Estimated by a model fitted to DFT

surrogate r2SCAN+rVV10 run on Mo₂GaC(0001)/TaMoN(001) interface finished: separation work = 3 J/m²
surrogate r2SCAN+rVV10 run on P63/mmc Tm(10-10) on P4/nmm HfSiS(001) finished: separation work = 2 J/m²
surrogate r2SCAN+rVV10 run on TaN(10-11) (P-62m)/MgF₂(100) interface (remark: this method failed a lab check: work of separation) finished: separation work = 0.9 J/m²
surrogate r2SCAN+rVV10 run on Li₂Te(110)/KHgF₃(110) interface finished: separation work = 1.6 J/m²
surrogate r2SCAN+rVV10 run on La(111)/TaSi₂(10−11) interface (remark: this method has passed no lab check, and failed one on pairs that react) finished: ideal work of separation (W_sep) = 2.8 J/m²
surrogate r2SCAN+rVV10 run on VTc(110)/NbO(100) interface finished: separation work = 4.7 J/m²
surrogate r2SCAN+rVV10 run on R-3m Sb2Te2Se(0001) on Fm-3m NaBr(100) finished: separation work = 0.2 J/m²
surrogate r2SCAN+rVV10 run on P-62m Pd2Si(0001) on P-3m1 Er2O2Se(0001) (remark: this method failed a lab check: work of separation) finished: separation work = 1.5 J/m²
surrogate r2SCAN+rVV10 run on PbI₂(0001)/Ga₂Te₅(100) interface finished: separation work = 0.2 J/m²
surrogate r2SCAN+rVV10 run on Ti₃InN(100)/TiO₂(100) (P4₂/mnm) interface (remark: this method failed a lab check: work of separation) finished: separation work = 2.5 J/m²
surrogate r2SCAN+rVV10 run on TaS₂(0001)/Sr₃Sn₂O₇(100) interface (remark: this method failed a lab check: work of separation) finished: separation work = 0.6 J/m²
surrogate r2SCAN+rVV10 run on hexagonal La(0001)/NdTe(100) interface finished: separation work = 1.4 J/m²
surrogate r2SCAN+rVV10 run on P63/mcm Ti5Si3(10-10) on Ia-3 Lu2O3(110) (remark: this method failed a lab check: work of separation) finished: separation work = 2.3 J/m²
surrogate r2SCAN+rVV10 run on Im-3m Nb(110) on C2/m MgV2O6(001) (remark: this method failed a lab check: work of separation) finished: separation work = 2.5 J/m²
surrogate r2SCAN+rVV10 run on Y₂BiO₂(001)/Gd₂BiO₂(101) interface finished: separation work = 1.9 J/m²
surrogate r2SCAN+rVV10 run on Cd(0001)/B-terminated W₂B(001) interface (remark: this method has passed no lab check, and failed one on pairs that react) finished: ideal work of separation (W_sep) = 1.7 J/m²
surrogate r2SCAN+rVV10 run on YAg(111)/TiTc(100) interface finished: separation work = 3.4 J/m²
surrogate r2SCAN+rVV10 run on Au(001) on RuB2(210) (ruthenium diboride structure) (remark: this method has passed no lab check, and failed one on pairs that react) finished: ideal work of separation (W_sep) = 2.7 J/m²
surrogate r2SCAN+rVV10 run on NdGa₂(10-12)/Al(111) interface finished: separation work = 1.9 J/m²
surrogate r2SCAN+rVV10 run on I4/mmm WSi2(001) on P-6m2 WN(0001) finished: separation work = 4.9 J/m²
surrogate r2SCAN+rVV10 run on YB₆(111)/IrF₃(0001) interface (remark: this method failed a lab check: work of separation) finished: separation work = 3 J/m²
surrogate r2SCAN+rVV10 run on In(101)/Mg(0001) interface finished: separation work = 1.1 J/m²
surrogate r2SCAN+rVV10 run on Pm-3m Ti3InN(100) on P4/mmm TaRu(101) finished: separation work = 4.3 J/m²
surrogate r2SCAN+rVV10 run on CsGeI₃(11-20)/PbSe(110) interface finished: separation work = 0.3 J/m²